compound & method & remark & predicted Tauc optical gap [eV] \\
\hline
Al$_{0.83}$Sc$_{0.17}$O$_{1.225}$N$_{0.183}$ glass & ML-r2SCAN with HSE06's shift & a learned potential made the glass; this method failed a lab check & 5.10 \\
(MgO)$_{0.434}$(HfO$_2$)$_{0.423}$(Al$_2$O$_3$)$_{0.143}$ glass & ML-r2SCAN with HSE06's shift & a learned potential made the glass; this method failed a lab check & 5.64 \\
Sb$_{43}$Se$_{36}$S$_{21}$ glass (at.%) & ML-r2SCAN with HSE06's shift & a learned potential made the glass; this method failed a lab check & 1.41 \\
amorphous Co47Zn47B6 oxynitride with 39% N & ML-r2SCAN with HSE06's shift & a learned potential made the glass; this method failed a lab check & 2.65 \\
Si$_{0.59}$Y$_{0.33}$Mg$_{0.08}$O$_{1.068}$N$_{0.458}$ glass & ML-r2SCAN with HSE06's shift & a learned potential made the glass; this method failed a lab check & 4.88 \\
(Ta$_2$O$_5$)$_{0.389}$(GeO$_2$)$_{0.528}$(CaO)$_{0.083}$ glass & ML-r2SCAN with HSE06's shift & a learned potential made the glass; this method failed a lab check & 4.94 \\
amorphous Si50Hf50 oxynitride with 30% N & ML-r2SCAN with HSE06's shift & a learned potential made the glass; this method failed a lab check & 4.25 \\
(Na$_2$O)$_{0.512}$(SiO$_2$)$_{0.4}$(Ta$_2$O$_5$)$_{0.088}$ glass & ML-r2SCAN with HSE06's shift & a learned potential made the glass; this method failed a lab check & 5.00 \\
amorphous Al82Hf18 oxide & ML-r2SCAN with HSE06's shift & a learned potential made the glass; this method failed a lab check & 5.94 \\
Hf$_{25}$As$_{22}$Sb$_{37}$Se$_{16}$ glass (at.%) & ML-r2SCAN with HSE06's shift & a learned potential made the glass; this method failed a lab check & 1.14 \\
amorphous Si31S69 & ML-r2SCAN with HSE06's shift & a learned potential made the glass; this method failed a lab check & 3.49 \\
Te$_{40}$Se$_{40}$K$_{20}$ glass & ML-r2SCAN with HSE06's shift & a learned potential made the glass; this method failed a lab check & 0.98 \\
amorphous Si85B15 oxynitride with 27% N & ML-r2SCAN with HSE06's shift & a learned potential made the glass; this method failed a lab check & 5.55 \\
Ga$_{16}$As$_{17}$Se$_{67}$ glass (at.%) & ML-r2SCAN with HSE06's shift & a learned potential made the glass; this method failed a lab check & 1.47 \\
Sc$_{0.88}$Al$_{0.12}$O$_{1.39}$N$_{0.073}$ glass & ML-r2SCAN with HSE06's shift & a learned potential made the glass; this method failed a lab check & 4.60 \\
Ge$_8$Sb$_{29}$Te$_{32}$Se$_{31}$ glass (at.%) & ML-r2SCAN with HSE06's shift & a learned potential made the glass; this method failed a lab check & 0.97 \\
(HfO$_2$)$_{0.52}$(SrO)$_{0.28}$(GeO$_2$)$_{0.2}$ glass & ML-r2SCAN with HSE06's shift & a learned potential made the glass; this method failed a lab check & 5.35 \\
(La$_2$O$_3$)$_{0.408}$(HfO$_2$)$_{0.352}$(TiO$_2$)$_{0.239}$ glass & ML-r2SCAN with HSE06's shift & a learned potential made the glass; this method failed a lab check & 4.70 \\
(Ta$_2$O$_5$)$_{0.471}$(ZrO$_2$)$_{0.319}$(La$_2$O$_3$)$_{0.16}$(Al$_2$O$_3$)$_{0.05}$ glass & ML-r2SCAN with HSE06's shift & a learned potential made the glass; this method failed a lab check & 4.88 \\
amorphous P56B44 oxide & ML-r2SCAN with HSE06's shift & a learned potential made the glass; this method failed a lab check & 7.58 \\
(SiO$_2$)$_{0.649}$(K$_2$O)$_{0.23}$(Na$_2$O)$_{0.122}$ glass & ML-r2SCAN with HSE06's shift & a learned potential made the glass; this method failed a lab check & 5.26 \\
(ZrO$_2$)$_{0.701}$(TiO$_2$)$_{0.284}$(Bi$_2$O$_3$)$_{0.015}$ glass & ML-r2SCAN with HSE06's shift & a learned potential made the glass; this method failed a lab check & 4.30 \\
Sn$_7$As$_{31}$S$_{62}$ glass (at.%) & ML-r2SCAN with HSE06's shift & a learned potential made the glass; this method failed a lab check & 1.89 \\
(SiO$_2$)$_{0.532}$(In$_2$O$_3$)$_{0.227}$(SnO$_2$)$_{0.169}$(Ga$_2$O$_3$)$_{0.071}$ glass & ML-r2SCAN with HSE06's shift & a learned potential made the glass; this method failed a lab check & 3.44 \\